Machine-learning estimates, not calculations

According to surrogate HSE06, interstitially diffusing Mn in the 0 charge state in HfO2 [P21/c] (monoclinic) has an energy barrier for diffusion (excluding formation) of 2.68 eV.